Please note that all values here are machine-learned estimates of the indicated method's results, not actual calculations or measurements. Some random noise has been added.

Question: For an interstitial hafnium atom at the boundary between silicon(111) and a film of lutetium (hcp) (remark: an idealized interface), what is the segregation energy (best interface site versus semiconductor bulk, negative values favour pile-up) in surrogate r2SCAN? Answer: -3.43 eV.
For reference, the surrogate r2SCAN+rVV10 work of separation after relaxation for sodium(110) bonded to rhombohedral perovskite-structured lanthanum aluminate (10-10) with a sheet density of 8.6e14 hydrogen atoms per cm² in between (remark: this method failed a lab check: a work of adhesion's change between two substrates) is 1.0 J/m².
The entry for chlorine at an interstitial site placed at the tantalum (bcc)-on-SiGe(110) interface (remark: an idealized interface) records the surrogate r2SCAN segregation energy (minimum dopant energy over interface sites minus its energy within the semiconductor) as about -1.6 eV.
For the copper(001)-on-aluminium diboride-structured scandium diboride (10-11) interface carrying 8.4 carbon atoms per square nanometre (remark: not checked against measurements), the surrogate r2SCAN interfacial work of separation is 2.3 J/m².
Within surrogate r2SCAN, the best-site segregation energy (interface minus semiconductor interior) for antimony substituting for Si at the Y5Ge3/silicon(001) interface (remark: an idealized interface) comes to about -0.9 eV.
Turning to cobalt aluminide (110) in contact with rock salt-structured titanium carbide (001) across an interface containing hydrogen at an areal density of 1.8 nm^-2 (remark: not checked against measurements), the surrogate r2SCAN relaxed work of separation (impurity left on the energetically preferred surface) amounts to 2.3 J/m².
The surrogate HSE06 pair binding energy (isolated defects minus complex) for neutral pair from neutral constituents for the fluorine-lithium pair (F_i–Li_Ge) in diamond-cubic germanium (Fd-3m, #227) is about 2.1 eV.
The surrogate r2SCAN best-site segregation energy (interface minus semiconductor interior) for the Ni3Sb/silicon(001) heterointerface hosting substitutional arsenic on the Si site (remark: an idealized interface) is about -0.16 eV.
Entry for interstitial molybdenum added to the CV cluster in germanium: surrogate HSE06 capture energy (drop in energy on adding one neutral interstitial to the neutral cluster) = 4.27 eV.
Result for the iron-rhenium pair (Fe_Si–Re_Si) in zircon (ZrSiO4), surrogate HSE06 level, binding energy of the complex (positive = bound) for neutral pair from neutral constituents: 1.23 eV.
Result for the nickel monoaluminide (110)/tungsten carbide-structured molybdenum monocarbide (10-10) interface with carbon at 13.6 atoms per nm² (remark: not checked against measurements), surrogate r2SCAN level, work of separation (relaxed separated slabs minus the joined interface, per unit area, with the impurity on its preferred side): 1.93 J/m².
We report the surrogate HSE06 binding energy (neutral pair from neutral constituents, energy cost of separating the pair) for S on O's site next to interstitial Cu in Si2N2O (Cmc21) as 0.14 eV.
